{"compound": "Bi4MgTe7", "space_group": "P-3m1, no. 164", "system": "at 300 K", "method": "ML-r2SCAN+rVV10", "ρc_v [MJ/(m³ K)]": 1.2}